# Neural-network predictions for possibly hypothetical materials (not simulated directly)

melt-quenched amorphous In0.43Al0.34S0.23 / ML-r2SCAN (remark: a learned potential made the glass) / DC dielectric constant 19.5
melt-quenched amorphous Al0.62B0.29Sn0.09O1.545 / ML-r2SCAN+rVV10 (remark: a learned potential made the glass) / E-modulus 127 GPa
bcc Ti, dilute Pd solute / ML-r2SCAN / impurity solution energy relative to its pure element -1.23 eV
HoNbB4 (space group Immm) / ML-r2SCAN / shear elastic modulus 222 GPa
Nb3Rh7 (space group C2/m), (100) surface / ML-r2SCAN / surface energy γ 2.71 J/m2
Li8TaP7O24 (space group R3), Li migration by the vacancy mechanism, charge: 1, path: the easiest / ML-HSE06 on a learned potential's paths / activation energy for migration 0.85 eV
CoO6PtTe (space group P42nm) / ML-r2SCAN+U (remark: without LO-TO splitting) / top zone-centre optical mode 756 cm-1
Ge–CdMgS (Cd fraction 0.125) heterointerface, pseudomorphic on Si0.75Ge0.25(001) / ML-HSE06+SOC (remark: this method failed a lab check) / E_c(Cd0.125Mg0.875S) - E_c(Ge) 0.20 eV
Fm-3m Mg2Sn (111)/Fm-3m PbSe (111) interface / ML-r2SCAN+rVV10 with HSE06 band edges / E_v(Mg2Sn) - E_v(PbSe) 0.86 eV
As6Cu4InP2Pd3Sr8 (space group P3) / ML-r2SCAN / formation energy per atom -1.01 eV atom⁻¹
BiIn7Sn5 (001) (space group I4/mmm) / ML-RPBE / S adsorption energy (RPBE) -0.07 eV
ZrO2 (space group Pca21), Al on Zr's site / ML-r2SCAN with HSE06 band edges (remark: further charges may be stable) / ε(0/-) − E_v 1.09 eV
crystalline Al3Re/a-Al2O3 / ML-r2SCAN (remark: a learned potential made the glass) / unrelaxed work of separation 1.98 J/m2
Am2IrMgO6 (space group P21/c) / ML-r2SCAN (remark: without LO-TO splitting) / top zone-centre optical mode 642 cm-1
BaPbCl4 (space group P4/mmm) / ML-r2SCAN+rVV10 / formation energy per atom -2.21 eV atom⁻¹
Pb3Ta2CaO9 (space group P-3m1), at 300 K / ML-r2SCAN+U / isotopically pure lattice thermal conductivity 1.38 W/(m K)
melt-quenched amorphous Zn0.44In0.28Ga0.18Si0.1O1.33 / ML-r2SCAN+rVV10 (remark: a learned potential made the glass) / E-modulus 96 GPa
BaIn2O4 (space group P21/m), P on O's site / ML-r2SCAN with HSE06 band edges (remark: further charges may be stable) / ε(+/0) − E_v 2.28 eV
C4Ca2Ni (space group Ibam), C_i defect / ML-HSE06 (remark: further charges may be stable) / ε(+/0) − E_v 0.53 eV
GeO2Si2 (100) (space group P2) / an ML model of the study of adsorption in HSE06 (starting from r2SCAN's structures) / H adsorption energy (HSE06) -0.52 eV
SbSr3 (space group I-4) / ML-PBEsol / room-temperature resistivity 124 μΩ-cm
Ga4Mg3Pt2 (space group C2/m) / ML-r2SCAN / predicted bandgap 0.00 eV
Hf3N2O3 (space group Cm), v_N defect, Δμ at the growth limit of lowest defect ΔH_f / ML-r2SCAN with HSE06 band edges (remark: further charges may be stable) / midgap formation energy 1.68 eV
AsAuCs2Mg (space group P4/nmm), calculated at 300 K / ML-r2SCAN / isotopically pure lattice thermal conductivity 0.57 W/(m K)